Approximate values from a learned model for real and hypothetical materials (not simulated directly):

Within ML-r2SCAN+rVV10, SrMg2Bi2 in P-3m1 (at 300 K) is found to have a phonon thermal conductivity (κ$_{ph}$) of 6.3 W/(m·K).

Within ML-r²SCAN, Ba$_3$Al$_2$H$_{12}$ in P$\bar{3}$m1, #164 is found to have an estimated volume deformation potential of the band gap a$_V$ of -0.34 eV.

Ge$_{16}$H$_{14}$CoO$_8$ in C2/m, #12 was studied in ML-r2SCAN+rVV10 shifted to the HSE06 gap, where its estimated absorption onset relative to the band gap equals 0.273 eV.

Sr$_2$Nb$_2$AlSn$_2$Pt$_3$ in P$\bar{4}$m2, #115 was studied in ML-r²SCAN, where its imaginary part of the dielectric constant due to interband transitions at 2 eV equals 19.5.

Within ML-r²SCAN, LaHfZr$_4$GeIr in C2/m, #12 is found to have a width of the largest phonon bandgap of 2 cm⁻¹.

La$_3$Mg$_3$PdCuAu in P$\bar{6}$, #174 was studied in ML-r²SCAN, where its R at λ = 633 nm equals 65.1 %.

Within ML-r²SCAN, Au$_3$Al in Pmmn, #59 is found to have a vibrational free energy at 600 K of -237 meV atom⁻¹.

CsPbCl$_3$ (110) on top of RbBr (110) was studied in ML-r2SCAN+rVV10, where its minimum distance across the interface d$_{min}$ equals 3.08 Å.